Q: What does ML-r2SCAN+rVV10 with HSE06 band edges give for Dy on Mg's site in MgCdTe2 [P3m1] (remark: further charges may be stable; 4f levels left out)?
A: The (+1/0) defect level above the top of the valence band is 2.16 eV.

Task: estimate the ML-r2SCAN with HSE06 band edges result for P on S's site in Hf2N2S [Immm] (remark: further charges may be stable).
Answer: (+1/0) defect level above the top of the valence band 0.57 eV

Task: estimate the ML-r2SCAN with HSE06 band edges result for vanadium incorporated on the zirconium sublattice in CaZrGeO₅ [No. 2] (remark: further charges may be stable).
Answer: (+1/0) defect level above the top of the valence band 2.56 eV

Q: What does ML-r2SCAN with HSE06 band edges give for Se vacancy in CaBe3SeO3 [P-4m2] (remark: further charges may be stable)?
A: The (+1/0) defect level above the top of the valence band is 2.79 eV.

Q: What does ML-r2SCAN with HSE06 band edges give for Cl_O in SnGeMoO₆ [No. 102] (remark: further charges may be stable)?
A: The (+1/0) defect level above the top of the valence band is 1.67 eV.

Task: estimate the ML-DFT-HSE06 result for H_O in NdMoO₄Br [No. 2] (remark: further charges may be stable; 4f levels left out).
Answer: (+1/0) defect level above the top of the valence band 1.84 eV

Task: estimate the ML-r2SCAN with HSE06 band edges result for W_Ta in SrGaTaO₅ [No. 15] (remark: further charges may be stable).
Answer: (+1/0) defect level above the top of the valence band 3.85 eV

Q: What does ML-DFT-HSE06 give for Cl_O in Cd₃ZnO₄ [No. 31] (remark: further charges may be stable)?
A: The (+1/0) defect level above the top of the valence band is 1.26 eV.

Task: estimate the ML-DFT-HSE06 result for interstitial Ga in TiO2 [Pbcn] (remark: further charges may be stable).
Answer: (+1/0) defect level above the top of the valence band 3.81 eV

Q: What does ML-DFT-HSE06 give for N_O in In₇GeIrO₈ [No. 216] (remark: further charges may be stable)?
A: The (+1/0) defect level above the top of the valence band is 0.29 eV.

Q: What does ML-r2SCAN with HSE06 band edges give for Br_S in BiRhS [No. 198] (remark: further charges may be stable)?
A: The (+1/0) defect level above the top of the valence band is 0.91 eV.

Task: estimate the ML-r2SCAN with HSE06 band edges result for Si_Ga in Cu₂Ga₂Se₃S [No. 5] (remark: further charges may be stable).
Answer: (+1/0) defect level above the top of the valence band 1.57 eV